To the reader: each result here is what a machine-learned model estimates the named functional would give, not a calculation or measurement. Some random noise has been added.

The predicted binding energy of the complex (neutral defects, positive if bound) for a Pt substitutional neighboring a Sr substitutional in diamond cubic silicon (Fd3̄m), using surrogate HSE06, is about 1.8 eV.
The surrogate HSE06 data give the pairing energy (neutral pair from neutral constituents, > 0 is attractive) for interstitial N next to interstitial Sc in zinc-blende SiGe (F-43m, an ordered alloy) as 2.5 eV.
According to surrogate r2SCAN, the best-site segregation energy (interface minus semiconductor interior) for an interstitial C atom at an interface site in the Cr3Si/Si(001) stack (remark: an idealized interface) equals about -2.55 eV.
The surrogate r2SCAN+rVV10 value of the work of adhesion (energy per area to part the interface into relaxed surfaces, leaving the impurity where the energy is lower) for the Fe(110)/Ni2Si(210) junction incorporating H at a dose of 4.8e14 cm^-2 (remark: this method has passed no lab check, and failed one on pairs that react) is 3.81 J/m^2.
For the best-site segregation energy for an interstitial Mo atom at the interface of YSi (CrB type) on SiGe(001) (remark: an idealized interface), the surrogate r2SCAN value is about -3.14 eV.
With the surrogate r2SCAN functional, the interfacial dopant segregation energy for the In_Si substitutional defect at the Si(110) face beneath a layer of Nb3Sn (remark: an idealized interface) works out to -1.5 eV.
For the E_b (positive = bound) for neutral defects of substitutional bromine on the arsenic site complexed with interstitial aluminum in GaAs, surrogate HSE06 yields 0.6 eV.
Surrogate r2SCAN puts the relaxed work of adhesion for Bi(0001)/NiSi(111) with Zr impurities at 4.4e14 cm⁻² between film and substrate (remark: not checked against measurements) at about 1.7 J/m^2.
Turning to TaSi2 on Ge(111) with a single Co interstitial at the interface (remark: an idealized interface), the surrogate r2SCAN best-site segregation energy (interface minus semiconductor interior) amounts to -3.0 eV.
